Approximate values from a learned model for materials that may not exist (not calculations).

ML-r2SCAN predicts that the Zn-Mg-Rh compound Zn4Mg3Rh2 (C2/m) has a longitudinal speed of sound of 4.78 km/s. ML-r2SCAN predicts that Gd3Ga5O12 (Ia-3d) has a longitudinal speed of sound of 6.38 km/s. ML-r2SCAN predicts that ordered K0.75Na0.25In3F10 (P63mc) has a longitudinal speed of sound of 4.42 km/s. ML-r2SCAN predicts that RhSiTe (P21/c) has a longitudinal speed of sound of 5.60 km/s. ML-r2SCAN+rVV10 gives Al3SbTe2 (I4/mmm) a longitudinal speed of sound of 4.51 km/s. ML-r2SCAN+rVV10 predicts that Ag3TeSe (R32) has a longitudinal speed of sound of 3.07 km/s. ML-r2SCAN predicts that the Mg-Pd-Tl compound MgPd2Tl (Fm-3m) has a longitudinal speed of sound of 3.67 km/s. ML-r2SCAN gives Sc3ThC4 (scandium thorium carbide) (Immm) a longitudinal speed of sound of 6.69 km/s. ML-r2SCAN predicts that YLu7Co40P24 (yttrium lutetium cobalt phosphide) (P4/mmm) has a longitudinal speed of sound of 6.40 km/s. ML-r2SCAN+U gives Ni3Sc(AsO4)4 (Pm) a longitudinal speed of sound of 5.35 km/s. ML-r2SCAN predicts that the Zr-Pt-Zn compound ZrPt2Zn (P4/mmm) has a longitudinal speed of sound of 4.48 km/s. ML-r2SCAN gives Ca7LaMn8In35Ir5 (P1) a longitudinal speed of sound of 3.70 km/s. ML-r2SCAN gives the La-Al-Zn-Pt compound La3Al13Zn10Pt6 (R3) a longitudinal speed of sound of 4.94 km/s. ML-r2SCAN predicts that Eu3Hf4Bi11P2Ru15 (I4/mmm) has a longitudinal speed of sound of 3.82 km/s. ML-r2SCAN gives Cr2VNiB3 (chromium vanadium nickel boride) (Cmcm) a longitudinal speed of sound of 8.84 km/s. ML-r2SCAN+rVV10 predicts that the Sr-Co-Bi compound Sr2CoBi (Fm-3m) has a longitudinal speed of sound of 3.37 km/s.